* SrAu2GeSe4 in I222: ML-r²SCAN ΔE(VB1–VB2) 1.090 eV
* Fr6Li6Zr3Se8S9 in R-3: ML-r2SCAN+rVV10 modulus of elasticity in tension 39.4 GPa